Estimated by a model fitted to DFT

Compound & Theory & Remark & Work of separation [J/m²] \\
\hline
NiSb2(010) [Pnnm]/TaN(100) [Fm-3m] junction & estimated r2SCAN+rVV10 & - & 1.4 \\
Bi2Te3(0001) [R-3m]/Ca2PI(0001) [R-3m] junction & estimated r2SCAN+rVV10 & - & 0.16 \\
WSi2(101) [I4/mmm]/Ag(111) [Fm-3m] junction & estimated r2SCAN+rVV10 & - & 2.28 \\
Ni2In3(01-11) [P-3m1]/Nb3Au(111) [Pm-3n] junction & estimated r2SCAN+rVV10 & - & 3 \\
Sr(111) on CoSi2(110) & estimated r2SCAN+rVV10 & this method has passed no lab check, and failed one on pairs that react & 2.11 \\
Co2B(110) [I4/mcm]/Ti9Se2(100) [Pbam] junction & estimated r2SCAN+rVV10 & - & 5.02 \\
NbAs(001) [I41md]/BaO2(001) [I4/mmm] junction & estimated r2SCAN+rVV10 & this method failed a lab check: work of separation & 4.34 \\
Pd(111) on AlN(10−10) & estimated r2SCAN+rVV10 & this method failed its lab check & 2.7 \\
TaB2(0001) [P6/mmm]/PtSe2(0001) [P-3m1] junction & estimated r2SCAN+rVV10 & - & 2.56 \\
PdGa(111) [P213]/Pt3Te4(0001) [R-3m] junction & estimated r2SCAN+rVV10 & - & 1.65 \\
Tc(0001) [P63/mmc]/V6Si5(010) [Ibam] junction & estimated r2SCAN+rVV10 & - & 4.81 \\
Pd(001) on TaB(101) & estimated r2SCAN+rVV10 & this method has passed no lab check, and failed one on pairs that react & 4.22 \\